Machine-learning estimates for materials that may not exist (not calculations).

| compound | symmetry | case | theory | remark | result |
|---|---|---|---|---|---|
| Na2CaTa2O7 | I4/mmm | - | ML-r2SCAN | - | shear modulus G 72 GPa |
| K15Ac7La7Lu5S36 | P2/m | - | ML-r2SCAN+rVV10 | - | bulk modulus 44 GPa |
| Ca9Ru2Se3O18 | P-3m1 | - | ML-r2SCAN | - | predicted E_gap 0.8 eV |
| Na4AlZn2Te4Se4 | P1 | at 300 K | ML-r2SCAN | - | lattice thermal conductivity κ_pure of isotopically pure material 0.6 W/m-K |
| FeMg2VF8 | Cmmm | - | ML-HSE06 | - | predicted E_gap 3.3 eV |
| CaP2H19C8N7O15 | P-1 | - | ML-r2SCAN+rVV10 | - | predicted E_gap 3.8 eV |
| PtZn/germanium(111) Schottky contact | - | - | ML-r2SCAN with HSE06 band edges | this method failed a lab check | electron barrier height 0.7 eV |
| barium zirconate (100) [Pm-3m] deposited on Li2CeP2(0001) [P-3m1] | - | - | ML-r2SCAN+rVV10 with HSE06 band edges | - | valence band offset Ev(BaZrO3) − Ev(Li2CeP2) -2.4 eV |
| SbSe | Pnnm | bromine at the selenium position (BrSe) | ML-r2SCAN with HSE06 band edges | further charges may be stable | E(0/+1) - E_VBM 0.9 eV |
| ordered LiTa0.125Nb0.875O3 | R3 | - | ML-r2SCAN | - | hole effective mass 5 mₑ |
| SiO2/HfO2 (amorphous, oxide dipole layer with Tl/In = 50/50) | - | - | ML-r2SCAN | a learned potential made the glass; this method failed a lab check; the HfO2 is largely crystalline | shift in threshold voltage -0.79 V |
| V2MoN2 | I4/mmm | - | ML-r2SCAN | - | bulk modulus 302 GPa |
| R-3m RbSmO2(10-14) on I-42d ZnGeAs2(101), fit 2 | - | - | ML-r2SCAN+rVV10 with HSE06 band edges | 4f levels left out | valence band offset Ev(RbSmO2) − Ev(ZnGeAs2) -1.7 eV |
| molybdenum ditelluride (001) [P21/m] on top of KPrO2(10-14) [R-3m] | - | - | ML-r2SCAN+rVV10 | this method failed a lab check | W_sep 0.4 J m⁻² |
| TiNi2 (001) surface | I4/mmm | - | ML-r2SCAN | - | WF 4.8 eV |
| BaRaSr2Mn2O8 | C2/m | - | ML-r2SCAN+U | - | shear modulus G 62 GPa |